Estimates for ideal, clean interfaces

InSe(0001) [P$\bar{6}$m2]/tetragonal ZrO$_2$(101) junction by ML-predicted r2SCAN+rVV10 → work per unit area to separate the interface into two free surfaces 0.29 J m⁻²
Pm-3n W(110) on R-3m LaSb5O12(10-14) by ML-predicted r2SCAN+rVV10 (remark: this method failed a lab check: work of separation) → work per unit area to separate the interface into two free surfaces 3.08 J m⁻²
orthorhombic Zn$_2$PN$_3$(100)/cubic TlCl(110) junction by ML-predicted r2SCAN+rVV10 → work per unit area to separate the interface into two free surfaces 0.65 J m⁻²
cubic Rh$_2$P(110)/cubic Cu$_3$VS$_4$(110) junction by ML-predicted r2SCAN+rVV10 (remark: this method failed a lab check: work of separation) → work per unit area to separate the interface into two free surfaces 1.42 J m⁻²
hexagonal Mg(0001)/tetragonal NbTe$_4$(111) junction by ML-predicted r2SCAN+rVV10 → work per unit area to separate the interface into two free surfaces 1.01 J m⁻²
cubic InTe(100)/cubic Bi$_{12}$SiO$_{20}$(100) junction by ML-predicted r2SCAN+rVV10 (remark: this method failed a lab check: work of separation) → work per unit area to separate the interface into two free surfaces 0.68 J m⁻²
tetragonal Y$_2$BiO$_2$(001)/SiO$_2$(001) [P4$_3$2$_1$2] junction by ML-predicted r2SCAN+rVV10 (remark: this method failed a lab check: work of separation) → work per unit area to separate the interface into two free surfaces 3.61 J m⁻²
orthorhombic NbB(001)/monoclinic Ga$_2$O$_3$(100) junction by ML-predicted r2SCAN+rVV10 (remark: this method failed a lab check: work of separation) → work per unit area to separate the interface into two free surfaces 1.67 J m⁻²
cubic LaSe(100)/trigonal Te(10$\bar{1}$0) junction by ML-predicted r2SCAN+rVV10 (remark: this method failed a lab check: work of separation) → work per unit area to separate the interface into two free surfaces 1.33 J m⁻²
orthorhombic La$_2$TiO$_5$(100)/cubic NaI(110) junction by ML-predicted r2SCAN+rVV10 → work per unit area to separate the interface into two free surfaces 0.61 J m⁻²
I-43d Y2C3(100) on Pnma BaH2(100) by ML-predicted r2SCAN+rVV10 (remark: this method failed a lab check: work of separation) → work per unit area to separate the interface into two free surfaces 1.36 J m⁻²
Pm-3m PrCd(100) on R-3m CuRhO2(01-12) by ML-predicted r2SCAN+rVV10 (remark: this method failed a lab check: work of separation) → work per unit area to separate the interface into two free surfaces 3.78 J m⁻²
rhombohedral GaF$_3$(0001)/SiO$_2$(101) [I$\bar{4}$2d] junction by ML-predicted r2SCAN+rVV10 → work per unit area to separate the interface into two free surfaces 1.45 J m⁻²
P6222 TaGe2(10-11) on P63/mmc Mg(0001) by ML-predicted r2SCAN+rVV10 → work per unit area to separate the interface into two free surfaces 1.78 J m⁻²
SiC(110) [F$\bar{4}$3m]/cubic ZnRh$_2$O$_4$(110) junction by ML-predicted r2SCAN+rVV10 → work per unit area to separate the interface into two free surfaces 3.54 J m⁻²
cubic Ir(111)/cubic AlAs(110) junction by ML-predicted r2SCAN+rVV10 (remark: this method failed a lab check: work of separation) → work per unit area to separate the interface into two free surfaces 2.82 J m⁻²
interface between La(111) and polar orthorhombic hafnia-structured ZrO$_2$(210) by ML-predicted r2SCAN+rVV10 (remark: this method failed a lab check: a work of adhesion's change between two substrates) → reversible work per unit area to separate the interface into two free surfaces 1.83 J m⁻²
hexagonal PbI$_2$(0001) [4H polytype]/tetragonal CuInS$_2$(110) junction by ML-predicted r2SCAN+rVV10 → work per unit area to separate the interface into two free surfaces 0.23 J m⁻²
tetragonal Pt$_2$Si(100)/TiSi$_2$(001) [Fddd] junction by ML-predicted r2SCAN+rVV10 → work per unit area to separate the interface into two free surfaces 3.39 J m⁻²
orthorhombic Na$_2$S$_5$(110)/orthorhombic Ag$_2$SO$_4$(011) junction by ML-predicted r2SCAN+rVV10 → work per unit area to separate the interface into two free surfaces 0.74 J m⁻²
hexagonal Ti(0001)/monoclinic HfS$_3$(001) junction by ML-predicted r2SCAN+rVV10 (remark: this method failed a lab check: work of separation) → work per unit area to separate the interface into two free surfaces 3.62 J m⁻²
Im-3m W(100) on I4/mcm Ta2Si(211) by ML-predicted r2SCAN+rVV10 → work per unit area to separate the interface into two free surfaces 5.19 J m⁻²
P21/c Pb2O3(100) on C2/m ZnV2O6(001) by ML-predicted r2SCAN+rVV10 → work per unit area to separate the interface into two free surfaces 0.78 J m⁻²
Pm-3m VIr3(100) on I4/mmm Y2BiO2(101) by ML-predicted r2SCAN+rVV10 → work per unit area to separate the interface into two free surfaces 2.46 J m⁻²
Fm-3m LaSb(100) on F-43m YPtSb(100) by ML-predicted r2SCAN+rVV10 (remark: this method failed a lab check: work of separation) → work per unit area to separate the interface into two free surfaces 1.89 J m⁻²
cubic LaSe(100)/cubic RuAl(110) junction by ML-predicted r2SCAN+rVV10 → work per unit area to separate the interface into two free surfaces 2.32 J m⁻²
P21/m TaS3(10-2) on Pbam Ca2SnO4(111) by ML-predicted r2SCAN+rVV10 (remark: this method failed a lab check: work of separation) → work per unit area to separate the interface into two free surfaces 0.57 J m⁻²
cubic Nb$_3$Ge(110)/hexagonal Ru(0001) junction by ML-predicted r2SCAN+rVV10 → work per unit area to separate the interface into two free surfaces 4.92 J m⁻²
cubic CdO(100)/orthorhombic Ba$_2$ZnSb$_2$(010) junction by ML-predicted r2SCAN+rVV10 → work per unit area to separate the interface into two free surfaces 0.86 J m⁻²
cubic Li(100)/cubic BP(110) junction by ML-predicted r2SCAN+rVV10 (remark: this method failed a lab check: work of separation) → work per unit area to separate the interface into two free surfaces 2.27 J m⁻²
rhombohedral SrSn$_2$As$_2$(0001)/monoclinic BiVO$_4$(010) junction by ML-predicted r2SCAN+rVV10 (remark: this method failed a lab check: work of separation) → work per unit area to separate the interface into two free surfaces 0.44 J m⁻²
cubic V$_3$Sn(100)/orthorhombic InGaN$_2$(010) [wurtzite (10-10)] junction by ML-predicted r2SCAN+rVV10 (remark: this method failed a lab check: work of separation) → work per unit area to separate the interface into two free surfaces 3.03 J m⁻²